Values estimated by a neural network (not calculations)

## Si5H6MnN2O6 [#14]
ML-r2SCAN+U+rVV10 results
predicted band gap Eg: 3.90 eV